ML estimates for possibly hypothetical materials

Compound	Space group	Theory	Remark	ω_max(Γ) [1/cm]
Y2O2(SeO3)	P2/m	ML-r2SCANh	without LO-TO splitting	877
monoclinic U2CrI6	P21/c	ML-r2SCAN+U	without LO-TO splitting	178
Zn3Ni13O16	P4/mmm	ML-r2SCAN meta-GGA	without LO-TO splitting	589
monoclinic CeMn2O6	C2/m	ML-r2SCAN+U+rVV10	without LO-TO splitting	702
rhombohedral RhIn3Li4O8	R-3m	ML-r2SCAN meta-GGA	without LO-TO splitting	597
tetragonal WNa3O4F	P4/nmm	ML-r2SCAN meta-GGA	without LO-TO splitting	952
tetragonal Al6Ca2O11	P42/mnm	ML-r2SCAN meta-GGA	without LO-TO splitting	942
triclinic CaCoBaO6	P1	ML-r2SCAN+U	without LO-TO splitting	997
cubic HfPo3O8	Ia-3	ML-HSEsol	without LO-TO splitting	763
rhombohedral VNaO3	R-3	ML-r2SCANh	without LO-TO splitting	831
monoclinic Pb4(HfO3)Cl6·H2O	P21/m	ML-r2SCAN+rVV10	without LO-TO splitting	3617
TlIn5S7	P21/m	ML-r2SCAN meta-GGA	without LO-TO splitting	324
CaAl2ThO6	Pmn21	ML-r2SCAN meta-GGA	without LO-TO splitting	776
cubic FeLiCs2F6	Fm-3m	ML-r2SCAN+U	without LO-TO splitting	496
orthorhombic MgK2Te2	Cmc21	ML-r2SCAN+rVV10	without LO-TO splitting	256
orthorhombic Ti3BaAs4O17	Cmcm	ML-r2SCANh	without LO-TO splitting	1019